Machine-learning estimates, not calculations

1. tetragonal MoO2 (100) on orthorhombic ScAlN2 (010) [wurtzite (10-10)]: ML-r²SCAN+rVV10 (remark: this method failed a lab check: work of separation) ideal work of separation (W_sep) 2.51 J/m^2
2. tetragonal Y2BiO2 (001) on hexagonal Nb4AlC3 (0001): ML-r²SCAN+rVV10 ideal work of separation (W_sep) 2.95 J/m^2